1. HgSc2SiO6 in P-1: ML-r2SCAN+rVV10 shifted to the HSE06 gap birefringence at 589 nm 0.131
2. CsLiCd3O4 in Cm: ML-r2SCAN shifted to the HSE06 gap birefringence at 589 nm 0.091
3. C16H14Br2N2O2 in P-1: ML-r2SCAN+rVV10 shifted to the HSE06 gap birefringence at 589 nm 0.56
4. MgSrPAt in R3m: ML-r2SCAN+rVV10 shifted to the HSE06 gap birefringence at 589 nm 0.042
5. NiGaIO6 in #4: ML-r2SCAN shifted to the HSE06 gap birefringence at 589 nm 0.059
6. C13H15Cl2NO2 in #2: ML-r2SCAN+rVV10 shifted to the HSE06 gap birefringence at 589 nm 0.36
7. NaLi3TiTeSe3 in #146: ML-r2SCAN+rVV10 shifted to the HSE06 gap birefringence at 589 nm 0.045
8. SrLaCoTiO6 in #7: ML-r2SCAN+U shifted to the HSE06 gap birefringence at 589 nm 0.0102